Machine-learning estimates, not calculations

crystal & case & theory & stabilization energy of the pair in Zn_Si(-1) + Zr_Si(0) → Zn_Si–Zr_Si(-1) [eV] \\
\hline
alpha-quartz SiO2 & Zr occupying one Si site immediately neighbouring a single Zn atom replacing Si & estimated HSE06 & 0.4 \\